# Properties predicted by machine learning for materials that may not exist (not calculations)

When In7Ge3 in I4/mmm is calculated with ML-r²SCAN, the predicted band gap is 0.0 eV.